# Neural-network predictions

With ML-DFT-r2SCAN, we obtain for monoclinic CrCuSe<sub>4</sub> [P2<sub>1</sub>/c] a formation energy of -0.4 eV/atom.
With ML-r2SCAN+rVV10, we obtain for Pb(001) on C-ended MoC(0001) (tungsten carbide structure) (remark: this method failed a lab check) a work of separation of 2.3 J/m².
With ML-DFT-HSE06, we obtain for v<sub>Fr</sub> in orthorhombic CuFrS [Cmcm] (remark: further charges may be stable) a transition level above valence band (0/-1) of 0.2 eV.
Calculations on the WSi<sub>2</sub>(110)–ML MoS<sub>2</sub> interface with ML-r2SCAN+rVV10 yield a unrelaxed work of separation of 0.9 J/m².